# Values estimated by a neural network for real and hypothetical materials

According to ML-r²SCAN+rVV10, bilayer CuS2Br (remark: this method failed a lab check) has a W$_{sep}$ of 0.271 J m-2. According to ML-r²SCAN+rVV10, C7Cl12Tl2O11S in P-1 has a hole mass of 10.4 m_0.